{"compound": "AlGaAs2(110) contacted by Mo8P5", "method": "ML-r²SCAN", "interfacial energy [J m⁻²]": 1.31}
{"compound": "Rb2ZnSi3O8", "space_group": "P1", "method": "ML-r²SCAN", "m_h* [m_0]": 11.0}
{"compound": "V3Si on c-BN(001)", "method": "ML-r²SCAN", "interfacial energy [J m⁻²]": 3.42}
{"compound": "Zr10Se6O9", "space_group": "R-3c", "method": "ML-r²SCAN", "remark": "without LO-TO splitting", "maximum zone-center phonon frequency (no LO-TO splitting) [1/cm]": 590}